| Formula | Symmetry | Method | Remark | Maximum zone-center phonon frequency (no LO-TO splitting) [cm^-1] |
|---|---|---|---|---|
| CaMn$_{2}$(P$_{2}$O$_{7}$)$_{2}$ | P$\bar{1}$ | ML-r2SCAN+U | without LO-TO splitting | 1257 |
| Na3NdCl6 | #14 | ML-r2SCAN+rVV10 | without LO-TO splitting | 271 |
| MnCoRhNi | F$\bar{4}$3m | ML-DFT-r2SCAN | without LO-TO splitting | 254 |
| Ca$_{2}$MnHfS$_{5}$ | Cmc2$_{1}$ | ML-DFT-r2SCAN | without LO-TO splitting | 378 |
| CaPbTi$_{2}$O$_{6}$ | R3m | ML-r2SCANh | without LO-TO splitting | 809 |
| BaTi$_{2}$F$_{10}$ | C2/c | ML-DFT-r2SCAN | without LO-TO splitting | 692 |
| NiSO$_{4}$ | Cmcm | ML-r2SCAN+U | without LO-TO splitting | 1229 |
| YTaO4 | C2/m | ML-DFT-r2SCAN | without LO-TO splitting | 880 |
| AgInGe2Se6 | Cc | ML-HSEsol | without LO-TO splitting | 306 |
| Ti$_{5}$Sn$_{3}$Ge$_{2}$C$_{3}$ | P6/mmm | ML-DFT-r2SCAN | without LO-TO splitting | 659 |
| NaLaHg$_{2}$Zr$_{4}$O$_{12}$ | Imm2 | ML-r2SCANh | without LO-TO splitting | 763 |
| Rb2MgTe2 | P42/mbc | ML-DFT-r2SCAN | without LO-TO splitting | 273 |
| LiAc$_{2}$IrO$_{6}$ | R$\bar{3}$ | ML-DFT-HSE06 | without LO-TO splitting | 729 |
| CeCoSb$_{2}$ | P4/nmm | ML-DFT-r2SCAN | without LO-TO splitting | 206 |
| CsTlZrF$_{6}$ | P312 | ML-DFT-r2SCAN | without LO-TO splitting | 532 |
| Ni$_{3}$(P$_{2}$O$_{7}$)$_{2}$ | P1 | ML-r2SCAN+U+rVV10 | without LO-TO splitting | 1181 |
| B$_{4}$AsP$_{3}$ | I$\bar{4}$2m | ML-r2SCAN+rVV10 | without LO-TO splitting | 805 |
| Na$_{3}$Li$_{9}$Nb$_{3}$ReO$_{17}$ | P$\bar{4}$m2 | ML-DFT-r2SCAN | without LO-TO splitting | 852 |
| C$_{6}$H$_{12}$MnO$_{14}$As$_{2}$ | P$\bar{1}$ | ML-r2SCAN+U+rVV10 | without LO-TO splitting | 3609 |
| BaAu$_{2}$SnSe$_{4}$ | P$\bar{4}$2$_{1}$c | ML-r2SCAN+rVV10 | without LO-TO splitting | 239 |
| CaAg7Al5 | Imm2 | ML-DFT-r2SCAN | without LO-TO splitting | 325 |
| SrGd2O4 | Pnma | ML-DFT-r2SCAN | without LO-TO splitting | 600 |
| BeI$_{2}$ | P$\bar{3}$ | ML-r2SCAN+rVV10 | without LO-TO splitting | 533 |
| Ba$_{3}$BN$_{3}$ | P4/mmm | ML-DFT-r2SCAN | without LO-TO splitting | 1653 |